The following values are all machine-learning estimates of the named functional's results, rather than calculations or measurements. Some random noise has been added.

For a defect pair in Al2O3 (C2/m) with Co at an interstitial site next to Ge substituting for Al, surrogate HSE06 gives the defect binding energy (pair and separate parts all uncharged, positive means bound) as 1.6 eV.
Evaluating the association energy (energy released on pairing, with all species neutral) for Sn at a site normally held by Si adjacent to one Cl atom in place of a host O atom in ZrSiO4 (I41/amd) with surrogate HSE06 gives 1.41 eV.
Next is the first-neighbour pair formed by the Se-on-O substitution and substitutional Br on the O site in rutile GeO2, where surrogate HSE06 puts the pair stabilization energy (energy saved by combining two neutral defects into a neutral complex) at -0.17 eV.
In surrogate HSE06, the neutral binding energy (referenced to the two isolated neutral defects, positive if pairing is favoured) associated with a defect pair in AlN (P63mc) with Cr on the Al sublattice next to an interstitial vanadium atom is 2.33 eV.
The surrogate HSE06 functional places the pairwise binding energy for Nb occupying one Al site and substitutional Si on the O site side by side in LaAlO3 (R-3c) (remark: all defects neutral) at 3.9 eV.
